Estimates, from a fitted model

For each compound: ML-estimated band gap [electronvolts]; ML-estimated static permittivity; ML-estimated Young modulus [GPa]
Y3InCuSe7: 1.67, 14, 68
Al0.8Ga0.2Sb: 1.42, 13, 76
rhombohedral La4Sn3S6O6 [R-3, #148]: 2.46, 19, 106
CsAg3O2: 1.96, 8, 22.2
NaVAs2: 0.47, 18, 47.8
La0.536Bi0.134S2: 1.78, 16, 57
LiCo2Br5: 3.06, 6.3, 22.6
Na0.9Li0.1I: 5.60, 7.8, 21.4
KTiAs0.9P0.1O5: 3.22, 17, 114
MgPd2Se3: 0.93, 16, 62
AlCl2KO3Zn2: 6.08, 5.6, 45.0
Cs2Sm2Ti3O10: 3.45, 48, 144
Ga1.5Sb0.5Te0.15: 0.69, 26, 65
CaEu2S4: 1.85, 14, 74
Rb2Mo3Te3O16: 3.17, 21, 57
V3Al(PbO4)3: 2.69, 28, 75